{"compound": "Ta2B(101) (I4/mcm)/SnO2(100) (P42/mnm) interface", "method": "ML-r2SCAN+rVV10", "remark": "this method failed a lab check", "work of separation [J m⁻²]": 3.90}
{"compound": "ZrO2(001) (P42/nmc)/NdPO4(001) (P21/c) interface", "method": "ML-r2SCAN+rVV10", "remark": "this method failed a lab check", "work of separation [J m⁻²]": 1.31}
{"compound": "ZrSiO4(100) (I41/amd)/LuNbO4(110) (C2/c) interface", "method": "ML-r2SCAN+rVV10", "remark": "this method failed a lab check", "work of separation [J m⁻²]": 1.48}
{"compound": "Pd4Se(110) (P-421c)/SrMg2Bi2(0001) (P-3m1) interface", "method": "ML-r2SCAN+rVV10", "remark": "this method failed a lab check", "work of separation [J m⁻²]": 2.50}